Machine-learning estimates:

| formula | space group | case | method | remark | transition level above valence band (0/-1) [eV] |
|---|---|---|---|---|---|
| GeSe$_{2}$ (germanium diselenide) | #122 | nitrogen at the selenium position | ML-HSE | further charges may be stable | 0.54 |
| WMoS$_{4}$ | #35 | hydrogen interstitial defect | ML-DD-RSH-CAM | further charges may be stable | 1.25 |
| SrIn2P2 | P63/mmc | B on P's site | ML-HSE | further charges may be stable | 0.10 |
| LaW$_{2}$SbO$_{9}$ | #8 | tin at the antimony position | ML-r2SCAN with HSE06 band edges | further charges may be stable | 1.97 |